Machine-learning estimates for materials that may not exist (not simulated directly):

[ML-HSE] PbV2O6 in Pmna: predicted band gap = 3.52 eV
[ML-HSE] Ni9Pt2Si in P3, no. 143: predicted band gap = 0.00 eV